Estimates, from a fitted model

Columns: ML-estimated band gap [electronvolts]; ML-estimated thermal conductivity κ [W/(cm K)]
CoC2S2As2 = 1.7 0.050
Li3InP1.4As0.6 = 1.6 0.034
ZnNi2GeSe4 = 1.0 0.024
Al1.2Fe0.8O3 = 2.5 0.09
Cs0.1K0.9F = 10.3 0.028
Cs2Sn2Hg3S8 = 2.6 0.0049
Na2SiSe3 (C2/m) = 2.8 0.010
Si0.3SePb0.7 = 0.9 0.0056
RhCuTaS6 = 1.2 0.040
RbBiSe2O8 = 3.5 0.011
NdCaCo0.1Mn1.9O6.04 = 1.3 0.035
B0.96In0.04 = 1.5 0.41
Cu1.728Ni0.192O0.99N0.09 = 2.3 0.021
GaSb0.68P0.32 = 1.0 0.09
Er0.5Lu0.5Fe2O4 = 0.66 0.037
Zr0.45Y0.55O1.91 = 4.9 0.024
Y3CeTe6 = 0.71 0.008
GaP0.15Sb0.85 (F-43m) = 0.79 0.077
Ta2CaK2O7 = 4.0 0.021
B3KO10P2 = 7.8 0.033
Sn0.93Co0.07O2 = 3.6 0.37
GaNiS2 = 1.0 0.052
NaBaTe3Sb = 1.1 0.0050
Hf2Gd2IO9 = 4.2 0.017